Calculated results with some random noise added

[approximate HSE06] monoclinic HfO2 (P21/c), complex of a Sr_Hf substitution and an O vacancy: fixed-charge binding energy for Sr_Hf(-2) + v_O(0) → Sr_Hf–v_O(-2) = 0.53 eV